# ML estimates for possibly hypothetical materials (not calculations)

crystal & functional & remark & Young's modulus [GPa] \\
\hline
a-Co₆₄B₂₁Al₁₅ & ML-DFT-r2SCAN & a learned potential made the glass; the modulus is about 15% above a fully relaxed glass's & 180 \\
melt-quenched amorphous ZnO-SnO₂-SiO₂ (molar ratio 58:23:19) & ML-r2SCAN+rVV10 & a learned potential made the glass & 98 \\
amorphous Al65La35 oxynitride with 47% N & ML-r2SCAN+rVV10 & a learned potential made the glass & 120 \\
melt-quenched amorphous Si₀.₆₆Zr₀.₂₁Ca₀.₁₃O₀.₈N₀.₇₁ & ML-r2SCAN+rVV10 & a learned potential made the glass & 130 \\